Output of a DFT surrogate for possibly hypothetical materials.

NH4PbCl3 (R3, No. 146) by ML-r²SCAN shifted to the HSE06 gap+SOC -> n_o(589 nm) 2.05
PrNi2Ge2 (I4/mmm) by ML-r2SCAN meta-GGA -> universal anisotropy index (5G_V/G_R + K_V/K_R − 6) 0.248